Estimates, from a fitted model

# ML-estimated energy gap [eV]; ML-estimated thermal conductivity κ [W/(cm K)]
Fe(CrOS)2 = 1.48, 0.0346
BCo2FO3 = 3.58, 0.0348
LiFeTe2O6 = 2.62, 0.0205
GeRb2Sb2 = 0.97, 0.0103
Sr3CdSe4 = 2.74, 0.0163
Ca4Zn2IrSe2O6 = 1.54, 0.0223
Ag2TbF2(SO3)2 = 4.01, 0.0067
PbHgGeSe4 = 1.55, 0.00426
Ag3O2Rb = 1.78, 0.0089
AsBrS = 2.40, 0.0139
Tl3Cd2Br13 = 2.58, 0.00361
Rb2Hg3(SiS4)2 = 2.85, 0.0052
Sr2Gd0.08Y0.92SbO6 = 4.18, 0.0278
Sr3Fe6Te3P10 = 0.20, 0.0271
Zn0.3Hg0.7Se = 0.47, 0.0093
Bi2O2Se0.9S0.1 = 1.22, 0.0088
TbIO = 4.45, 0.0286
Ga5As3Se3 = 1.60, 0.0413
CuInSe1.75S0.25 = 0.99, 0.0262
Be0.4Cl0.6Au = 2.66, 0.113
In0.2Ga3.8Rb2Te7 = 1.28, 0.0078
CsKNaInCl6 = 4.55, 0.0076
AlCo0.1Cu0.9S2 [I-42d] = 2.81, 0.0379
Te0.99PbPd0.01 = 0.30, 0.0207
RbLaBeAs2 = 1.21, 0.0193
Fe1.98B0.02O3 = 2.18, 0.098
KSe4TeF = 1.88, 0.0066
CsHf0.6W1.4O6 = 3.46, 0.0165
CaNb2P2O11 = 3.51, 0.0228
Te2S5 = 1.95, 0.0149
Sn3SbO4F3 = 3.08, 0.0153
TlAlO3 = 2.81, 0.059